These calculated values have been blurred a little, so none is exact

Q: What does approximate HSE06 give for Mg on Hf's site next to Zr on Hf's site in monoclinic HfO2 (P21/c)?
A: The binding energy (positive if they attract) (Mg_Hf(0) + Zr_Hf(0) → Mg_Hf–Zr_Hf(0)) is 0.15 eV.

Task: estimate the approximate HSE06 result for a complex of a F substitutional on O and a Zn monovacancy in wurtzite ZnO.
Answer: binding energy (positive if they attract) (Fermi level at the conduction band's bottom) 1.69 eV

Q: What does approximate HSE06 give for Geᵢ migration in monoclinic ZrO₂ (charge state 0)?
A: The migration barrier (within the (1 0 0) plane) is 2.39 eV.

Q: What does approximate HSE06 give for a complex of a Si monovacancy and a F interstitial in 4H-SiC (remark: v_Si–F_i can rearrange into a lower defect; v_Si can rearrange into a lower defect)?
A: The binding energy (positive if they attract) (v_Si(-2) + F_i(-1) → v_Si–F_i(-3)) is 1.91 eV.

Q: What does approximate HSE06 give for a C substitutional on O in monoclinic ordered Hf₀.₅Zr₀.₅O₂ (No. 7) (ordered alloy structure)?
A: The transition level above valence band (+3/+2) is 3.19 eV.

Task: estimate the approximate HSE06 result for As on Si's site next to C on Si's site in diamond cubic Si (Fd-3m).
Answer: binding energy (positive if they attract) (As_Si(+1) + C_Si(0) → As_Si–C_Si(+1)) -0.8 eV

Task: estimate the approximate HSE06 result for a complex of a Mn substitutional on Ga and a N interstitial in wurtzite GaN.
Answer: binding energy (positive if they attract) (Fermi level at mid-gap) 1.58 eV

Q: What does approximate HSE06 give for a complex of an In substitutional on Ga and an O interstitial in beta-Ga₂O₃ (No. 12) (remark: the host may rearrange around In_Ga–O_i(+2))?
A: The binding energy (positive if they attract) (In_Ga(0) + O_i(+1) + h⁺ → In_Ga–O_i(+2)) is 0.51 eV.

Task: estimate the approximate HSE06 result for C on Si's site next to interstitial O in α-quartz SiO2 (P3221).
Answer: binding energy (positive if they attract) (C_Si(0) + O_i(0) → C_Si–O_i(0)) 1.46 eV

Task: estimate the approximate r2SCAN result for Liᵢ migration in θ-Al₂O₃ (charge state +1).
Answer: migration barrier (along [0 1 0]) 0.52 eV

Q: What does approximate HSE06 give for a complex of a B substitutional on Al and an Al monovacancy in 2H-AlN (remark: B_Al–v_Al can rearrange into a lower defect)?
A: The transition level above valence band (0/-1) is 1.72 eV.